Values estimated by a neural network for known or invented materials (not first-principles results):

ML-r2SCAN+rVV10 run on C₁₆H₁₄CuIN₂S₃ (P-1) finished: conduction-band effective mass = 7 mₑ
ML-r²SCAN run on amorphous Mg41Si31Eu21Ti7 oxide (remark: a learned potential made the glass) finished: ΔE_form = -3.0 eV atom⁻¹
ML-r²SCAN run on melt-quenched amorphous Si₀.₈₆Sc₀.₁₄O₁.₄₅₂N₀.₃₁₉ (remark: a learned potential made the glass) finished: estimated E_g including tail states = 3.5 eV
ML-r2SCAN with HSE06 band edges run on SrGe on H-terminated diamond(111) (remark: this method failed a lab check) finished: n-SBH = 3.1 eV
ML-r2SCAN+rVV10 run on melt-quenched amorphous Ta₄₁In₃₀Se₂₉ (remark: a learned potential made the glass) finished: density (d) = 9.9 g/cc
ML-r2SCAN+D4 run on Cd(H₂PO₂)₂ (C2/c) finished: ε(0) = 5.3
ML-r²SCAN run on amorphous Ga61Ti39 oxide (remark: a learned potential made the glass) finished: total dielectric constant (electronic + ionic) = 16
ML-r²SCAN run on SiO2 (P3221), P on Si's site (remark: further charges may be stable) finished: (+1/0) CTL above the VBM = 5.9 eV
ML-DD-RSH-CAM run on WS₂ (R3m), Br_S (remark: further charges may be stable) finished: (+1/0) CTL above the VBM = 1.3 eV
ML-r2SCAN+rVV10 with HSE06 band edges run on CuPd(110) in contact with wolframite-type InTaO₄(−111) finished: n-SBH = 2.3 eV
ML-r2SCAN with HSE06 band edges run on InAlP₂(001)–NbIr interface (remark: this method failed a lab check) finished: n-SBH = 1.0 eV
ML-r²SCAN run on ScBeAlC₂ (P3m1), (01-13) surface plane, from the bulk band edges finished: ionization potential = 3.7 eV
ML-r2SCAN+rVV10 run on ordered K₀.₇₅Rb₀.₂₅H (I4/mmm) finished: conduction-band effective mass = 0.6 mₑ
an ML model of the study of a defect (r2SCAN+rVV10, against HSE06's band edges) run on Y3Ag3TeS8 (R-3m), interstitial Cl (remark: further charges may be stable) finished: defect formation energy for a midgap Fermi level, minimized over the allowed atomic chemical potentials = 1.3 eV
ML-r2SCAN with HSE06 band edges run on ZnO(0001)–TiIr₃ interface (remark: this method failed a lab check) finished: n-SBH = -0.6 eV
ML-r2SCAN+rVV10 with HSE06 band edges run on Sn(100) in contact with orthorhombic perovskite-type LaGaO₃(010) finished: n-SBH = 2.5 eV